Calculated results with some random noise added

approximate HSE06 gives the first-neighbour pair formed by one C atom in place of a host O atom and a single Y atom replacing Hf in monoclinic HfO2 a transition level above valence band (0/-2) of 3.84 eV.